Rough figures, taken from calculations and perturbed at random

approximate DFT-HSE06 gives the In$_{\mathrm{Hf}}$–Sn$_{\mathrm{Hf}}$ complex in baddeleyite-type HfO$_2$ a binding energy (positive if they attract) (between neutral defects) of 0.6 eV.